Calculated results with some random noise added

4H-SiC, B at a site normally held by Si immediately neighbouring Be at a site normally held by Si by approximate HSE06 => neutral binding energy 0.55 eV
diamond cubic Si (Fd-3m), nearest-neighbor pair of an extra, interstitial Cu atom and Zn at a Si site by approximate HSE06 => binding energy (positive if they attract) (Zn_Si(-2) + Cu_i(+1) → Zn_Si–Cu_i(-1)) 1.5 eV
α-GaN, In on Ga's site next to Mn on Ga's site by approximate HSE06 => binding energy (positive if they attract) (Fermi level at the valence band's top) 0.28 eV
sapphire (Al2O3), F substituting for O directly beside C occupying one Al site by approximate HSE06 (remark: C_Al–F_O can rearrange into a lower defect) => E_B (neutral) 4.56 eV